Surrogate-model predictions for real and hypothetical materials:

When SrSc$_{10}$TaSiPt$_5$ [C2/m] is calculated with ML-r2SCAN meta-GGA, the longitudinal sound velocity v$_L$ is 4.17 km/s.
When an antimony dopant on a sulfur site in CuSCN [P6$_3$mc] is calculated with ML-r2SCAN, against HSE06's band edges, the deepest defect transition level, from the nearer of the VBM and CBM is 1.24 eV.
We ran ML-r2SCAN meta-GGA on Sr$_2$La [Cmcm] and found that its Poisson's ratio (μ) is 0.245.
When rhombohedral BaTiO$_3$(11-20) covered by BaCu$_2$S$_2$(001) is calculated with ML-r2SCAN+rVV10 with HSE06 band edges, the CBM of BaCu$_2$S$_2$ relative to BaTiO$_3$ is 1.10 eV.
When Rh$_9$Cu$_3$Fe$_8$Mn$_4$ [P4/mmm] is calculated with ML-r2SCAN meta-GGA, the daylight transmission at 10 nm thickness is 16.1 %.
When FeHfP$_2$O$_8$ [P2$_1$/m] is calculated with ML-r2SCAN+U, the vibrational Helmholtz free energy at 100 K is 88.6 meV/atom.
We ran ML-r2SCAN meta-GGA on ScCuAg [Imma] and found that its volume-normalized absorption cross section of a small nanosphere in water (700–1350 nm) is 5.27 μm²/μm³.
When AlCsS$_2$ [I4/mcm] is calculated with ML-r2SCAN+rVV10, the V/N is 28.1 A^3/atom.